- Fm-3m PaAs(100) on P-4m2 AlInP2(001) [zincblende (100)]: ML-r2SCAN+rVV10 (remark: this method failed a lab check) work of separation 1.49 J/m²
- CdF2(110) (Fm-3m) grown on ZnGeAs2(100) (I-42d), coincidence cell 2: ML-r2SCAN+rVV10 (remark: this method failed a lab check) work of separation 0.84 J/m²